Estimates, from a fitted model

Columns: ML-estimated Debye temperature [kelvin]; ML-estimated enthalpy of formation [eV/atom]; ML-estimated mean atomic volume [Å³]; ML-estimated thermal conductivity [W/m·K]; ML-estimated shear modulus μ [GPa]
AgGaLa2Se5, 227 -1.49 25.0 0.70 27
Ba3ZnSiO6, 325 -3.00 15.64 1.41 41
Y0.1La0.9Cu0.4Te2, 213 -1.37 29.7 0.80 26
BeLa2SrO5, 431 -3.48 13.34 2.06 67
LiNO2, 359 -1.00 11.09 2.54 15
Ba3H12Rh2, 254 -0.55 13.69 2.75 17
LaCu0.97Sb1.9Al0.1, 239 -0.78 24.6 13.5 30
Ca8Al19.99Si26.01, 460 -0.26 20.1 8.0 41
CeMoAsO, 280 -1.92 18.01 3.16 46
CaV2Si20, 584 -0.12 17.18 5.3 67
W4La3Ge4, 254 -0.45 20.7 2.84 54
Cd0.1Co22.9B6, 467 -0.15 9.89 15.0 90
Ni3Bi2Te2, 168 -0.19 21.2 13.4 21
Mg1.88Zn0.12Si, 538 -0.22 21.1 3.97 45
Cr2P2Sr, 345 -0.75 18.16 18.5 41
NiC6, 785 0.28 8.48 49.3 110